These calculated values have been blurred a little, so none is exact

{"formula": "polar orthorhombic hafnium dioxide", "sg": "Pca2_1", "case": "nearest-neighbor Vac_O–Al_Hf pair", "xc": "approximate HSE06", "binding energy (positive if they attract) (Al_Hf(-1) + v_O(0) → Al_Hf–v_O(-1)) [eV]": 0.14}